Estimated by a model fitted to DFT

{"compound": "NiB(010) on a Ti(10-11) substrate", "method": "surrogate r²SCAN+rVV10", "interface separation energy [J m-2]": 4.29}
{"compound": "YCo5(10-10) on a Ge2ON2(100) substrate", "method": "surrogate r²SCAN+rVV10", "remark": "this method failed a lab check: work of separation", "interface separation energy [J m-2]": 3.47}
{"compound": "Ce(111)/antifluorite-structured Na2O(110) stack", "method": "surrogate r²SCAN+rVV10", "remark": "this method failed a lab check: a work of adhesion's change between two substrates", "work of interfacial separation per unit area [J m-2]": 1.58}
{"compound": "BaHfN2(001) on a GaSb(110) substrate", "method": "surrogate r²SCAN+rVV10", "interface separation energy [J m-2]": 0.45}
{"compound": "CuAu(110) on a PbClF(001) substrate", "method": "surrogate r²SCAN+rVV10", "remark": "this method failed a lab check: work of separation", "interface separation energy [J m-2]": 0.54}
{"compound": "Ni(001)/rock salt-structured TaC(001) stack", "method": "surrogate r²SCAN+rVV10", "remark": "this method has passed no lab check, and failed one on pairs that react", "work of interfacial separation per unit area [J m-2]": 3.45}
{"compound": "LiPd(0001) on a GdScO3(110) substrate", "method": "surrogate r²SCAN+rVV10", "remark": "this method failed a lab check: work of separation", "interface separation energy [J m-2]": 1.54}
{"compound": "P-6m2 WC(11-20) on Pm-3n Nb3Pt(110)", "method": "surrogate r²SCAN+rVV10", "interface separation energy [J m-2]": 4.99}
{"compound": "ScRh3(111) on a HgIn(01-12) substrate", "method": "surrogate r²SCAN+rVV10", "interface separation energy [J m-2]": 2.71}
{"compound": "CoSi(110) on a TiN(100) substrate", "method": "surrogate r²SCAN+rVV10", "interface separation energy [J m-2]": 1.73}
{"compound": "Pd(001)/M′-fergusonite-structured YTaO4(−111) stack", "method": "surrogate r²SCAN+rVV10", "remark": "this method failed a lab check: a work of adhesion's change between two substrates", "work of interfacial separation per unit area [J m-2]": 1.06}
{"compound": "CuSbS2(001) on an Ag2ZnSnS4(001) substrate", "method": "surrogate r²SCAN+rVV10", "interface separation energy [J m-2]": 0.57}